Machine-learning estimates for known or invented materials.

Within ML-RPBE, the (10-10) surface of Sc2InTe (P63/mmc) is found to have a DFT-RPBE adsorption energy E_ads of H of -0.31 eV.